ML estimates for real and hypothetical materials.

ML-DFT-r2SCAN run on Er2Cd8Fe6Ge3Pt3 in I-4m2 finished: elastic shear modulus = 35.6 GPa